Estimated by a model fitted to DFT

estimated HSE06 predicts that carbon in place of one oxygen atom paired with a potassium atom at an interstitial site in monoclinic HfO2 has a fixed-charge binding energy (q = -1) of 0.8 eV.